- Rh$_{3}$Pt$_{3}$Zn$_{2}$ [Pmmm, no. 47], Zn_Rh–Rh_Zn double antisite, charge: 0: ML-DFT (r2SCAN) total energy change on exchanging the positions of two nearby atoms 0.1 eV
- Ce2CuScS5 [Cmc21], Sc and Ce on each other's sites, charge: 0: ML-r²SCAN+rVV10 total energy change on exchanging the positions of two nearby atoms 1.4 eV